None of the values below was calculated or measured; each is a machine-learned estimate of what the named method would yield. Some random noise has been added.

The short answer is that the surrogate r2SCAN+rVV10 relaxed work of adhesion for the TiN(001)/rock salt-type TaN(110) interface after the addition of 0.17 ML of S (remark: this method has passed no lab check, and failed one on pairs that react) is about 0.8 J/m2.
The value we adopt for the surrogate HSE06 cumulative binding energy of a vacancy decorated with one Al and one P on adjacent substitutional sites in germanium (remark: all defects neutral) is about 2.1 eV.
For a complex of one Zr atom in an interstitial position and one Cl atom in place of a host O atom at nearest-neighbour separation in monoclinic ZrO2, the neutral complex binding energy at the surrogate HSE06 level of theory is -0.95 eV.
Method: surrogate HSE06; property: pair binding energy (neutral charge states, negative if unbound); structure: one H atom in place of a host As atom next to Mg substituting for Al in zinc-blende AlAs; value: about 1.29 eV.
The surrogate r2SCAN value of the film-substrate work of separation (including relaxation, with the impurity remaining on the surface where it is more stable) for Rh(001)/X1 oxyorthosilicate-type La2SiO5(-101) with 0.15 ML of S between film and substrate (remark: not checked against measurements) is 0.6 J/m2.
Entry for Ti at an interstitial site placed at the TiAl3-on-Si(111) interface (remark: an idealized interface): surrogate r2SCAN dopant segregation energy = about -1.8 eV.
This section concerns a defect pair in Ge with one Co atom in place of a host Ge atom next to a single Au atom replacing Ge, whose pair dissociation energy (energy needed to split the neutral pair into isolated neutral defects) in surrogate HSE06 is 0.4 eV.
Our surrogate HSE06 estimate of the pair binding energy (neutral charge states, negative if unbound) for one Bi atom in place of a host O atom and Bi substituting for O in adjacent positions in the Sc2O3 lattice is 1.04 eV.
When a single Ni adatom next to an adsorbed Zn atom in monolayer MoS2 is treated with surrogate HSE06, the complex binding energy (sum of the two neutral formation energies minus that of the neutral pair) is 2.1 eV.
Checked the surrogate r2SCAN segregation energy for a single W interstitial at the boundary between Si(001) and a film of amorphous Hf0.6Mg0.4O1.6 (remark: an idealized interface; a learned potential made the glass) and got 0.2 eV.
For SiGe, ordered as zinc blende (the real alloy is random) containing B on the Si sublattice and substitutional Au on the Ge site as nearest neighbours, surrogate HSE06 gives the pairing energy (isolated neutral defects minus neutral pair, positive if bound) as 0.12 eV.
Method: surrogate r2SCAN; property: solute segregation energy (energy with the dopant at its preferred interface site less that with it in the semiconductor); structure: CaSi (CrB type) on Si(110) with substitutional Al on the Si site at the interface (remark: an idealized interface); value: -0.40 eV.
The predicted segregation energy (final minus initial energy as the dopant leaves the semiconductor interior for the best interface site) for C on a host lattice site at the interface that Si(110) forms with W (remark: an idealized interface), using surrogate r2SCAN, is -1.2 eV.
The surrogate HSE06 value of the binding energy (cost of moving the two defects far apart, all species neutral) for the B interstitial and interstitial Cl side by side in SnO2 is about 3.10 eV.
In this work, the binding energy (drop in energy from two distant neutral defects to one neutral pair) for one Pt atom in place of a host In atom in the first coordination shell of Se on the P sublattice in zinc-blende InP at the surrogate HSE06 level is about 0.2 eV.
